Estimates for ideal, clean interfaces

LaMg₂(100) [Fd3̄m] deposited on Zn₂SnO₄(010) [Imma] [spinel (110)]
functional: surrogate r2SCAN+rVV10
remark: this method failed a lab check: work of separation
work of interfacial separation: 3.99 J/m²

ZrB₁₂(100) [Fm3̄m] deposited on HfSe₃(101) [P2₁/m]
functional: surrogate r2SCAN+rVV10
remark: this method failed a lab check: work of separation
work of interfacial separation: 1.3 J/m²